- NaMnP2O6Cl2 (space group P21/c): ML-r2SCAN+U hole effective mass m_p* 8.0 m_e
- monoclinic BaZnWF7 (space group P2_1/c): ML-r2SCAN+U hole effective mass m_p* 30.3 m_e